At the ML-r2SCAN level, Fe4 Ge1 Zn8 (R3̄m, no. 166) shows a mean interband ε2 from 800 to 2500 nm of 41.4.